# ML estimates for possibly hypothetical materials

compound	space group	case	method	median phonon mean free path for heat conduction [nm]
Li2Sc2TiS6	P-31m	at T = 300 K	ML-r²SCAN	11.2
Ti3Ga4Sn4GeO24	P4/mmm	at T = 300 K	ML-r2SCAN+U	33.1
CsCuO2	Cmcm	at T = 300 K	ML-r²SCAN	8.0
Ca3MgO4	Pmn21	at 300 K	ML-r²SCAN	36.3